Approximate values: calculated results with some random noise added.

Approximate r²SCAN E(Si site, bulk Si₀.₅Ge₀.₅) − E(main interface site) for an interfacial Al_Ge or Al_Si defect in the Si₀.₅Ge₀.₅/Si(001) heterostructure (at a coverage of 1.69 × 10¹⁴ atoms cm⁻²) (remark: the alloy is an ordered stand-in): about -0.12 eV.
With exchange and correlation described by approximate r²SCAN, the E(P site, bulk In₀.₅Ga₀.₅P) − E(main interface site) for the S-on-P substitutional defect at the interface of In₀.₅Al₀.₅P on (001)-oriented In₀.₅Ga₀.₅P (at a coverage of 1.55 × 10¹⁴ atoms cm⁻²) is about 0.0 eV.
Property: E(Si site, bulk Si₀.₅Ge₀.₅) − E(main interface site); system: an interfacial In_Ge or In_Si defect in the Si₀.₅Ge₀.₅/Si(110) heterostructure (at a coverage of 1.19 × 10¹⁴ atoms cm⁻²) (remark: the alloy is an ordered stand-in); approximate r²SCAN value: about 0.0 eV.
For the energy at the substitutional site in the third Si atomic layer relative to the main interface site for Te in place of Ge or Si at the interface of Si0.5Ge0.5 on Si(111) (1.95×10¹⁴ per cm²) (remark: the alloy is an ordered stand-in), the approximate r²SCAN value is 0.00 eV.
With approximate r²SCAN, the E(Ge site, bulk Si₀.₇₅Ge₀.₂₅) − E(main interface site) for In in place of Ge or Si at the interface of Si0.75Ge0.25 on Si(110) (1.19×10¹⁴ per cm²) (remark: the alloy is an ordered stand-in) is about 0.05 eV.
Applied to a substitutional O impurity (As or P site) at the In₀.₅Ga₀.₅P/GaAs(001) interface (at a coverage of 1.56 × 10¹⁴ atoms cm⁻²), approximate HSE06 gives the dopant energy on the P lattice site in the second In₀.₅Ga₀.₅P atomic layer from the interface, relative to the primary interface site as about 0.0 eV.
If you need the E(Si site, bulk Si₀.₇₅Ge₀.₂₅) − E(main interface site) for an interfacial Ga_Ge or Ga_Si defect in the Si₀.₇₅Ge₀.₂₅/Si(001) heterostructure (at a coverage of 1.69 × 10¹⁴ atoms cm⁻²) (remark: the alloy is an ordered stand-in), approximate r²SCAN gives 0.04 eV.
For the energy to move the impurity from the main interface site to the Ga site in the fifth GaN atomic layer of a substitutional Si impurity (Al or Ga site) at the AlN/GaN(0001) interface (at a coverage of 2.85 × 10¹⁴ atoms cm⁻²), approximate r²SCAN yields about -0.1 eV.
What does approximate r²SCAN give for the E(Al site, bulk AlN) − E(main interface site) of a substitutional Zn impurity (Al or Ga site) at the AlN/GaN(0001) interface (at a coverage of 2.85 × 10¹⁴ atoms cm⁻²)? about 0.28 eV.
The approximate r²SCAN number for the energy of the impurity replacing In in the third atomic layer of InP with respect to the main interface site of a substitutional Si impurity (Al or In site) at the In₀.₅Al₀.₅As/InP(001) interface (at a coverage of 1.43 × 10¹⁴ atoms cm⁻²) is 0.08 eV.
For the P-on-N substitutional defect at the interface of In₀.₂₅Ga₀.₇₅N on (0001)-oriented GaN (at a coverage of 2.85 × 10¹⁴ atoms cm⁻²), approximate HSE06 gives the relative energy when substituting for N in the first In₀.₂₅Ga₀.₇₅N atomic layer (main interface site = 0) as 0.05 eV.
The approximate r²SCAN number for the dopant energy on the Si lattice site in the second Si₀.₅Ge₀.₅ atomic layer from the interface, relative to the primary interface site of an interfacial B_Ge or B_Si defect in the Si₀.₅Ge₀.₅/Si(001) heterostructure (at a coverage of 1.69 × 10¹⁴ atoms cm⁻²) (remark: the alloy is an ordered stand-in) is about 0.0 eV.
Approximate r²SCAN energy of an interstitial in bulk GaAs relative to the main interface site for interfacial O_i in GaAs/Ge(001) (at a coverage of 1.55 × 10¹⁴ atoms cm⁻²) (remark: a nearly equal site gives another shift): 0.6 eV.
Within approximate r²SCAN, the E(Ge site, bulk Si₀.₅Ge₀.₅) − E(main interface site) for Sn in place of Ge or Si at the interface of Si0.5Ge0.5 on Ge(001) (1.55×10¹⁴ per cm²) (remark: the alloy is an ordered stand-in) comes to about 0.0 eV.
